ML-r2SCAN gives strontium yttrium niobate (Sr$_2$YNbO$_6$) (space group Fm$\bar{3}$m, no. 225) (remark: without LO-TO splitting) a highest Γ-point phonon frequency of 838 cm^-1.

ML-r2SCAN gives CsZnIn2P3 (space group Ama2) (remark: without LO-TO splitting) a highest Γ-point phonon frequency of 335 cm^-1.

ML-r2SCAN predicts that Cu$_2$Nb$_2$O$_7$ (space group P$\bar{1}$, no. 2) (remark: without LO-TO splitting) has a highest Γ-point phonon frequency of 878 cm^-1.

ML-r2SCAN predicts that N$_6$WZr$_3$ (space group Ia$\bar{3}$, no. 206) (remark: without LO-TO splitting) has a highest Γ-point phonon frequency of 786 cm^-1.

ML-r2SCAN+U gives O$_8$Ti$_3$Zn$_2$ (space group P6$_3$mc, no. 186) (remark: without LO-TO splitting) a highest Γ-point phonon frequency of 748 cm^-1.

ML-r2SCAN gives Zr2PNO5F6 (space group I41md) (remark: without LO-TO splitting) a highest Γ-point phonon frequency of 1602 cm^-1.

ML-r2SCAN predicts that Zn4CdCu4Ge2S11 (space group P-1) (remark: without LO-TO splitting) has a highest Γ-point phonon frequency of 387 cm^-1.

ML-r2SCAN gives ordered Fe$_3$Ge$_{0.5}$Si$_{0.5}$ (space group P4/mmm, no. 123) (remark: without LO-TO splitting) a highest Γ-point phonon frequency of 333 cm^-1.

ML-r2SCAN predicts that magnesium metaborate (MgB$_2$O$_4$) (space group Pbcn, no. 60) (remark: without LO-TO splitting) has a highest Γ-point phonon frequency of 1598 cm^-1.

ML-r2SCAN+rVV10 predicts that ordered Hg$_{0.5}$Zn$_{0.5}$Se (space group Cm, no. 8) (remark: without LO-TO splitting) has a highest Γ-point phonon frequency of 215 cm^-1.

ML-r2SCAN+U predicts that Ba2NiTeO6 (space group Fm-3m) (remark: without LO-TO splitting) has a highest Γ-point phonon frequency of 707 cm^-1.

ML-r2SCAN predicts that CaIn2F8 (space group P4/mcc) (remark: without LO-TO splitting) has a highest Γ-point phonon frequency of 563 cm^-1.

ML-r2SCAN+U predicts that Co$_2$F$_6$Mg (space group P4$_2$/mnm, no. 136) (remark: without LO-TO splitting) has a highest Γ-point phonon frequency of 537 cm^-1.

ML-r2SCAN predicts that GeMgN$_4$Y$_2$ (space group Pmn2$_1$, no. 31) (remark: without LO-TO splitting) has a highest Γ-point phonon frequency of 710 cm^-1.

ML-PBE0 gives O$_6$SiSr$_2$Ti (space group P2$_1$/m, no. 11) (remark: without LO-TO splitting) a highest Γ-point phonon frequency of 1003 cm^-1.

ML-HSE06 predicts that ordered CaTi$_{0.5}$Zr$_{0.5}$O$_3$ (space group P1, no. 1) (remark: without LO-TO splitting) has a highest Γ-point phonon frequency of 789 cm^-1.